Estimates, from a fitted model

ML-estimated dielectric constant
Se$_{0.85}$S$_{0.15}$ = 10.0
SeGeMnO6 = 10.0
Ba0.66Sr0.34MoO4 = 9.6
BeAlGeO4(OH) = 7.1
MnBa$_{9}$K$_{6}$Se$_{14}$ = 10.3
orthorhombic SiMnSe [Pca2$_{1}$, no. 29] = 14.1
Zn$_{3}$SbN = 27.4
AgBiSWO$_{8}$ = 27.4
Y$_{2}$O$_{2}$Se = 13.0
Al$_{2}$GeO$_{5}$ = 7.7
GdO$_{6}$SiTa = 20.8
orthorhombic VTiSmS$_{6}$ [Pnma, no. 62] = 29.3
InZn2TaO6 = 18.3
CdRb$_{3}$I$_{5}$ = 6.0
Mg$_{0.59}$Be$_{0.41}$O = 9.1
Hg$_{0.8}$Cr$_{0.2}$Se = 21.2
ZrTm$_{2}$CeSeO$_{9}$ = 15.8
V$_{2}$Nb$_{2}$Ba$_{5}$O$_{15}$ = 16.4
CrTiBrO$_{6}$ = 12.2
Mn$_{3}$Na$_{2}$Se$_{3}$O$_{10}$ = 9.2
Ga$_{3}$Zn$_{6}$P$_{7}$ = 16.3
ErSr2SbO6 = 16.3
orthorhombic La$_{0.4}$Ca$_{0.6}$MnO$_{3}$ [Pnma, no. 62] = 29.6
F4Na3Tl = 9.8
Si$_{0.92}$Sb$_{0.08}$ = 13.3
PdZn$_{3}$Rb$_{6}$Br$_{14}$ = 5.6
monoclinic PdLa$_{2}$CaO$_{6}$ [P2$_{1}$/c, no. 14] = 18.6
Na2S3Mo3O16 = 10.4
AlLaCaO$_{4}$ = 20.0
Lu$_{2}$Se$_{3}$ = 13.8
Cd$_{2}$Mg$_{3}$B$_{4}$F$_{22}$ = 5.00
DyOF = 12.2